ordered Li₃Mg₃.₅Zn₃.₅Se₄S₅ (#11) was studied in ML-r²SCAN+rVV10, where its isotopically pure average lattice thermal conductivity at 300 K (r2SCAN, BTE) equals 2.9 W/(m·K).
Within ML-r²SCAN, Co₃RuGa₄ (#146) is found to have a room-temperature resistivity of 47 micro-ohm cm.
Ca₂Ta₂ZrC₅ (#12) was studied in ML-r²SCAN, where its estimated band gap equals 0.0 eV.
Within ML-r²SCAN+rVV10, a film of CuPd(110) on TaN-terminated Ta₂N(−12−11) (remark: this method failed a lab check) is found to have a separation work of 3.9 J m⁻².
Pu4Cl5F4 (I4/m) was studied in ML-r²SCAN+U, where its estimated band gap equals 0.0 eV.
Pm-3m LaPd3(111) on Immm Li2SnO2(011) was studied in ML-r²SCAN+rVV10 with HSE06 band edges (remark: this method failed a lab check), where its n-type Schottky barrier height equals 0.8 eV.
amorphous In₂₆Ge₁₃As₅S₅₆ was studied in ML-r²SCAN+rVV10 (remark: a learned potential made the glass), where its Young's modulus equals 35 GPa.
NaTmGe (Pnma) was studied in ML-r²SCAN, where its B_0 equals 47 GPa.
Mn₂InCe₃Se₈ (#166) was studied in ML-r²SCAN and HSE06, where its optical permittivity ε_opt equals 6.3.
amorphous 70.1SiO₂-15.6Na₂O-9.7Sc₂O₃-4.5Y₂O₃ (mol%) was studied in ML-r²SCAN (remark: a learned potential made the glass), where its zero-frequency dielectric constant equals 7.4.
The (150) surface of Ni2AgSi4 (Cmcm) was studied in ML-r²SCAN, where its workfunction equals 4.7 eV.
C₁₃H₁₄BrNO₃S (#2) was studied in ML-r²SCAN+rVV10, where its hole eff. mass equals 10 m₀.